H_i in BeTe (beryllium telluride) (space group No. 186) (at the chemical potential limit most favorable to the defect) was studied in ML-r²SCAN with HSE06 band edges (remark: further charges may be stable), where its formation energy with the Fermi level at midgap equals 1.64 eV. Te on O's site in GaGeO3 (space group P-31m) (in the growth that favours it most) was studied in ML-r²SCAN with HSE06 band edges (remark: further charges may be stable), where its formation energy with the Fermi level at midgap equals 2.19 eV. U_Ra in CsRa3TaO6 (space group No. 167) (at the chemical potential limit most favorable to the defect) was studied in ML-r²SCAN with HSE06 band edges (remark: further charges may be stable), where its formation energy with the Fermi level at midgap equals -0.07 eV. Interstitial H in Sr6Sn2O (space group Fm-3m) was studied in an ML model of the study of a defect (r²SCAN, against HSE06's band edges) (remark: further charges may be stable), where its ΔE_f of the defect at midgap under optimal growth conditions for its formation equals 0.18 eV. O_P in RuP3 (space group No. 2) (at the chemical potential limit most favorable to the defect) was studied in ML-r²SCAN with HSE06 band edges (remark: further charges may be stable), where its formation energy with the Fermi level at midgap equals 2.11 eV. Within an ML model of the study of a defect (r²SCAN+rVV10, against HSE06's band edges), H_i in ordered Hg0.25Cd0.25Zn0.5Te (space group No. 82) (remark: further charges may be stable) is found to have a ΔE_f of the defect at midgap under optimal growth conditions for its formation of 1.83 eV. In_Ga in Sr2GaTaO6 (strontium gallium tantalate) (space group No. 87) (at the chemical potential limit most favorable to the defect) was studied in ML-r²SCAN with HSE06 band edges (remark: further charges may be stable), where its formation energy with the Fermi level at midgap equals 0.17 eV. Within ML-r²SCAN+rVV10 with HSE06 band edges, V_Cd in Al2CdSnH17C19N5 (space group No. 5) (at the chemical potential limit most favorable to the defect) (remark: further charges may be stable) is found to have a formation energy with the Fermi level at midgap of 2.88 eV.